Approximate values from a learned model for materials that may not exist (not simulated directly)

- CaLaYSe2S2 (C2): ML-DFT-r2SCAN effective mass of holes 0.86 m0
- PrY3S6 (P2_1/m): ML-DFT-r2SCAN effective mass of holes 0.77 m0
- Sm3OsO7 (Cmcm): ML-DFT-r2SCAN effective mass of holes 4.9 m0
- BrBiSF2 (Cmcm): ML-DFT-r2SCAN effective mass of holes 1.00 m0
- MgAs6N12H4 (Cmce): ML-DFT-r2SCAN effective mass of holes 2.07 m0
- Ag2Ga2GeS6 (C2/m): ML-DFT-r2SCAN effective mass of holes 0.83 m0
- GaH2P3O10·2H2O (P2/c): ML-r²SCAN+rVV10 effective mass of holes 8.5 m0
- K6FBr5 (C2/m): ML-r²SCAN+rVV10 effective mass of holes 5.4 m0
- CsAgTe3 (C2/c): ML-DFT-r2SCAN effective mass of holes 0.59 m0
- Zn3Cr14In2FeSe26 (R3m): ML-DFT-r2SCAN effective mass of holes 5.1 m0
- Ba3Sc6Ag2O13 (I4/mmm): ML-r²SCAN+rVV10, averaged at 300 K ⟨mh*⟩ 2.06 m0
- GaBiSn2O7 (C2): ML-DFT-r2SCAN effective mass of holes 2.22 m0